Estimated by a model fitted to DFT

Calculations on cobalt aluminide (110)/divanadium carbide (111) (ζ-Fe2N type) with estimated r2SCAN+rVV10 (remark: this method has passed no lab check, and failed one on pairs that react) yield a work of separation (WoS) of 3.38 J/m^2.
Calculations on the P6/mmm YCo5(11-21)/P6_3/mmc ZrNi3(0001) interface with estimated r2SCAN+rVV10 yield a work of interfacial separation of 3.94 J/m^2.
Calculations on P4/mmm MnPt(110) on Fd-3m TiW(111) [bcc (111)] with estimated r2SCAN+rVV10 yield a work of interfacial separation of 4.25 J/m^2.
Calculations on the R-3 Mo3Te4(01-12)/Pna2_1 lithium triborate (100) interface with estimated r2SCAN+rVV10 (remark: this method failed a lab check: work of separation) yield a work of interfacial separation of 0.52 J/m^2.
With estimated r2SCAN+rVV10, we obtain for the Pnma hafnium monosilicide (110)/P-3m1 Mg3Nb6O11(11-20) interface (remark: this method failed a lab check: work of separation) a work of interfacial separation of 1.94 J/m^2.
With estimated r2SCAN+rVV10, we obtain for the Fd-3m bismuth ruthenate (111)/R-3m RbTbS2(0001) interface (remark: this method failed a lab check: work of separation) a work of interfacial separation of 0.32 J/m^2.
With estimated r2SCAN+rVV10, we obtain for P63/mmc Re(0001) on Immm Nb3B4(001) a work of interfacial separation of 4.84 J/m^2.
With estimated r2SCAN+rVV10, we obtain for Pm-3m LaSn3(111) on P-3m1 Ni2In3(0001) a work of interfacial separation of 1.56 J/m^2.